These calculated values have been blurred a little, so none is exact.

We consider the Mo-N pair (Mo_W–N_Se) in 2H-WSe2, for which the approximate HSE complex binding energy (isolated defects minus complex) for Fermi energy at the valence band edge is about -0.1 eV.
If approximate r2SCAN with HSE06 band edges is used for AlGaN2(000-1) contacted by PdSb (remark: this method failed its lab check), the resulting n-type barrier height is 2.2 eV.
For a system consisting of the gallium impurity occupying silicon site 1 in plane 5, surrounded by 4 Si, at an amorphous Ti0.50Si0.50 contact on silicon (sample 1), the approximate HSE06 with spin–orbit coupling segregation energy E_seg from the bulk is -0.6 eV.
In the case of substitutional P on Si site 2 (1 Ti, 2 Ge and 2 Si neighbors) in the amorphous Ti0.50(Si,Ge)0.50 contact layer on Si0.5Ge0.5 (sample 15), the segregation energy E_seg from the bulk from approximate r2SCAN (VASP, relaxed, k points: 4) is -0.46 eV.
In this work, the 3D migration barrier for Mg migration by the vacancy mechanism in ZnTe (F-43m, zinc-blende, on Zn's site, paired with a vacancy of Zn, charge -2) at the approximate r²SCAN level is about 1.8 eV.
For a system consisting of B on Mg's site next to Li on Mg's site in MgO (Fm-3m), the approximate HSE complex binding energy (isolated defects minus complex) for B_Mg× + Li_Mg′ ⇌ (B_Mg–Li_Mg)′ is about 0.39 eV.
For the Pna21 LiB3O5(100)/R-3c LaAlO3(11-20) heterojunction, approximate r2SCAN+rVV10 with HSE06 band edges gives the valence-band offset (film minus the substrate) as -1.14 eV.
The approximate HSE number for the trap depth Ec − Et (+5/+4) of the C-F pair (C_O–F_O) in corundum (Al2O3) (remark: C_O–F_O(+5) may not be converged; C_O–F_O(+4) may not be converged; the host may rearrange around C_O–F_O(+5)) is about 7.35 eV.
If approximate HSE is used for vacancy-mediated B diffusion on the La sublattice in hexagonal La2O3 (3- charge state), the resulting (0 0 1) in-plane migration barrier is about 1.6 eV.
As for S_Ge or S_Si at the Si0.75Ge0.25/Si(110) interface (1.19×10¹⁴ per cm²) (remark: the alloy is an ordered stand-in), the partition energy ΔE_part (Si0.75Ge0.25 − Si) with approximate r²SCAN comes out at -0.09 eV.
Within the approximate r²SCAN approximation, the energy of the highest-lying transition state in which the impurity atom moves for vacancy-mediated vanadium diffusion on the Ti sublattice in hcp Ti (remark: The search reached its limit of time before it had tried every likely hop, so a lower path is likelier than usual) takes the value about 0.24 eV.
Question: For CF on In2Se3-oct, what is the conduction-band offset (top layer minus the bottom layer) in approximate r2SCAN+rVV10 with HSE06 band edges? Answer: about 1.61 eV.
For a system consisting of O in an interfacial interstitial site of the Ge-on-Si0.25Ge0.75(001) heterostructure (1.59×10¹⁴ per cm²) (remark: the alloy is an ordered stand-in), the approximate r²SCAN interfacial segregation energy relative to bulk Si0.25Ge0.75 is about 0.04 eV.
Approximate HSE predicts the partition energy E_part (in Al0.25Ga0.75N − in GaN) for substitutional Sc on the Al or Ga site at the Al0.25Ga0.75N/GaN(0001) heterointerface (2.85×10¹⁴ per cm²) to be about -0.08 eV.
For a bilayer with PtSeTe on top of Mo0.25W0.75S2 (remark: this method failed a lab check: barrier for holes), approximate r2SCAN+rVV10 with HSE06 band edges gives the valence-band offset (bottom layer minus the top layer) as -1.83 eV.
If you need the ΔEm ([0 0 1] direction) for migration of the Mo interstitial in corundum Al2O3 (2+ charge state, unpaired electrons: 2) (remark: 1 of the search's elastic bands or relaxations gave no result, which could hide a lower path), approximate HSE gives about 3.29 eV.
The interfacial segregation energy relative to bulk GaAs obtained with approximate r²SCAN for H as an interstitial at the interface of GaAs on Ge(001) (0.78×10¹⁴ per cm²) (remark: another sort of site lies lower) is -0.51 eV.
